Estimates, from a fitted model

# ML-estimated volume per atom V₀ [Å³]; ML-estimated formation enthalpy [eV/atom]; ML-estimated Debye characteristic temperature [K]
AsH18Sn2Cl2NC6 | 12.16, -0.21, 220
Ni3Pb (Pm-3n, No. 223) | 13.47, 0.00, 280
C8H4F3O3S0.92Se0.08 | 11.52, -0.52, 250
Si3Yb5 | 24.2, -0.71, 230
SCl5N6 | 20.4, 0.17, 170
AuP | 20.2, -0.08, 190
Rb2As4Hg3O14 | 15.54, -1.36, 250
La2Sn | 33.5, -0.72, 200